Ti3Cu4Ge2 [P-62m] by ML-r2SCAN -> interband ε2 (3 eV) 13.6
GeSi7N8 [Pmm2] by ML-r2SCAN -> density 3.32 g/cm³
LaTbFe4Ni4Ag2 [F-43m] by ML-r2SCAN -> interband ε2 (1.25 eV) 34.4
Cs2PbGe [C2] by ML-r2SCAN+rVV10 shifted to the HSE06 gap -> refractive index at long wavelengths 3.03